Estimated by a model fitted to DFT

cubic Sc2O3 (Ia-3, no. 206), substitutional Te impurity at the O site paired with the C interstitial by surrogate DFT-HSE06 (remark: shallow levels aren't counted) -> transition level ε(+6/+4) measured from the VBM 0.83 eV
corundum (Al2O3), substitutional Sc impurity at the Al site paired with an O interstitial by surrogate DFT-HSE06 (remark: shallow levels aren't counted) -> transition level ε(+1/0) measured from the VBM 1.2 eV
zinc oxide (ZnO), substitutional C impurity at the O site paired with a substitutional C impurity at the O site by ML-DFT-HSE06 (remark: shallow levels aren't counted) -> transition level ε(+4/+3) measured from the VBM 0.17 eV
CuAu-I ordered InGaAs2 (P-4m2, no. 115), substitutional Fe impurity at the In site paired with a substitutional Li impurity at the In site, ordered alloy by estimated DFT-HSE06 (remark: shallow levels aren't counted) -> transition level ε(-1/-2) measured from the VBM 0.37 eV